Estimated by a model fitted to DFT

estimated r2SCAN+rVV10 run on NiAs(10-10) (P63/mmc) on top of CoAl(100) (Pm-3m) finished: work of separation per unit area = 3.7 J m⁻²
estimated r2SCAN+rVV10 run on P-3m1 ZrS2(0001) on I-42m Cu2CdSiTe4(001) finished: work of separation per unit area = 0.38 J m⁻²
estimated r2SCAN+rVV10 run on KHoS2(0001) (R-3m) on top of RuSb2(101) (Pnnm) finished: work of separation per unit area = 0.34 J m⁻²
estimated r2SCAN+rVV10 run on P63/mmc Co(10-10) on P21/m Ir4Si5(001) finished: work of separation per unit area = 3.99 J m⁻²
estimated r2SCAN+rVV10 run on ZrRu(100) (Pm-3m) on top of Ag2BaGeS4(001) (I-42m) (remark: this method failed a lab check: work of separation) finished: work of separation per unit area = 2.53 J m⁻²
estimated r2SCAN+rVV10 run on Cmce Ga(111) on Pm-3m TiRu(110) finished: work of separation per unit area = 3.42 J m⁻²
estimated r2SCAN+rVV10 run on Ti4O5(101) (I4/m) on top of AgScSe2(0001) (P-3m1) (remark: this method failed a lab check: work of separation) finished: work of separation per unit area = 1.77 J m⁻²
estimated r2SCAN+rVV10 run on In(110) (I4/mmm) on top of TiSi(001) (Pnma) finished: work of separation per unit area = 1.69 J m⁻²
estimated r2SCAN+rVV10 run on Cu(110) (Fm-3m) on top of TaN(10-10) (P-6m2) finished: work of separation per unit area = 2.01 J m⁻²
estimated r2SCAN+rVV10 run on TaN(10-10) (P-62m) on top of Co(10-10) (P63/mmc) finished: work of separation per unit area = 3.95 J m⁻²
estimated r2SCAN+rVV10 run on HfTe2(0001) (P-3m1) on top of Ba2OTe(001) (P4/nmm) (remark: this method failed a lab check: work of separation) finished: work of separation per unit area = 0.39 J m⁻²
estimated r2SCAN+rVV10 run on P63/mmc Os(0001) on P63/mmc Zr(10-11) finished: work of separation per unit area = 5.2 J m⁻²
estimated r2SCAN+rVV10 run on P-3m1 Zr5Te6(10-10) on Pnma PdSi(011) finished: work of separation per unit area = 1.32 J m⁻²
estimated r2SCAN+rVV10 run on WP2(010) (Cmc21) on top of HoMg(100) (Pm-3m) finished: work of separation per unit area = 3.52 J m⁻²
estimated r2SCAN+rVV10 run on TiSe2(0001) (P-3m1) on top of LaGaO3(110) (Pnma) (remark: this method failed a lab check: work of separation) finished: work of separation per unit area = 0.33 J m⁻²
estimated r2SCAN+rVV10 run on C2/m Ni3Sn4(001) on R-3m LaCuO2(11-20) (remark: this method failed a lab check: work of separation) finished: work of separation per unit area = 0.89 J m⁻²
estimated r2SCAN+rVV10 run on MgAu(110) (Pm-3m) on top of Co2B(211) (I4/mcm) finished: work of separation per unit area = 2.82 J m⁻²
estimated r2SCAN+rVV10 run on Mo(100) (Im-3m) on top of CuI(100) (F-43m) (remark: this method failed a lab check: work of separation) finished: work of separation per unit area = 1.54 J m⁻²
estimated r2SCAN+rVV10 run on P63/mmc TaS2(0001) on P6/mmm ScB2(11-20) finished: work of separation per unit area = 1.7 J m⁻²
estimated r2SCAN+rVV10 run on Mo3Si(100) (Pm-3n) on top of SrO(100) (Fm-3m) (remark: this method failed a lab check: work of separation) finished: work of separation per unit area = 1.34 J m⁻²
estimated r2SCAN+rVV10 run on PrMg(100) (Pm-3m) on top of TiSb2(101) (I4/mcm) finished: work of separation per unit area = 2.35 J m⁻²
estimated r2SCAN+rVV10 run on In(101) (I4/mmm) on top of BiTaO4(010) (Pnna) (remark: this method failed a lab check: work of separation) finished: work of separation per unit area = 0.71 J m⁻²
estimated r2SCAN+rVV10 run on TaO2(100) (P42/mnm) on top of TaB(010) (Cmcm) finished: work of separation per unit area = 3.12 J m⁻²
estimated r2SCAN+rVV10 run on Tl(0001) on SrVO3(110) (cubic perovskite structure) (remark: this method has passed no lab check, and failed one on pairs that react) finished: interface separation energy = 0.53 J m⁻²